ML-r2SCAN with HSE06's shift gives Te-Bi-Ga glass (36 at.% Bi and 6 at.% Ga, balance Te) (remark: a learned potential made the glass; this method failed a lab check) an estimated Tauc gap of 0.84 eV.